NaFeP3O9 (P212121) | ML-r2SCAN+U | hole DOS effective mass: 26.2 mₑ
Fr2LiMoF6 (P-1, triclinic) | ML-r2SCAN+U | hole DOS effective mass: 19.7 mₑ
Ca3Hf2O7 (Aea2, orthorhombic) | ML-r²SCAN | hole DOS effective mass: 3.9 mₑ
GaB3S6 (P3) | ML-r²SCAN | hole DOS effective mass: 3.62 mₑ
Ba2LuScO5 (Cmc21) | ML-r2SCAN+U | hole DOS effective mass: 6.5 mₑ
Cs4MgIn2As6P (P1, triclinic) | ML-r²SCAN | hole DOS effective mass: 3.27 mₑ
CsTl2InCl6 (R-3, rhombohedral) | ML-r2SCAN+rVV10 | hole DOS effective mass: 7.5 mₑ
C26H16N8S4 (P-1, triclinic) | ML-r2SCAN+rVV10 | hole DOS effective mass: 6.5 mₑ
SrBaS6 (P2, monoclinic) | ML-r²SCAN | hole DOS effective mass: 2.03 mₑ
C4H6O2N4 (Cmcm) | ML-r2SCAN+rVV10 | hole DOS effective mass: 5.7 mₑ
SrTi2Nb2O10 (P4/mmm, tetragonal) | ML-r²SCAN | hole DOS effective mass: 5.4 mₑ
Cs3HClF (P2_1/m, monoclinic) | ML-r2SCAN+rVV10 | hole DOS effective mass: 10.2 mₑ